Compound & Symmetry & Functional & Remark & Result \\
\hline
amorphous La57Si39Zr4 oxynitride with 94% N & - & ML-r2SCAN with HSE06's shift & a learned potential made the glass; this method failed a lab check & estimated Tauc gap 3.01 eV \\
non-crystalline Zr$_{38}$B$_{28}$Ir$_{21}$Si$_{13}$ & - & ML-DFT-r2SCAN & a learned potential made the glass; the modulus is about 15% above a fully relaxed glass's & Young's modulus 163 GPa \\
Ca2MnSnO6 & P21/c & ML-r2SCAN+U & without LO-TO splitting & highest zone-center phonon frequency 739 cm-1 \\
Sb(0001) on CaSnO3(001) (orthorhombic perovskite structure) & - & ML-r2SCAN+rVV10 with HSE06 band edges & - & electron barrier 0.80 eV \\